# Predictions of a model fitted to DFT for real and hypothetical materials

According to ML-r2SCAN+rVV10, amorphous gallium-tellurium-selenium (22 at.% Ga, 6 at.% Te and 72 at.% Se) (remark: a learned potential made the glass) has an elastic modulus of 20.4 GPa.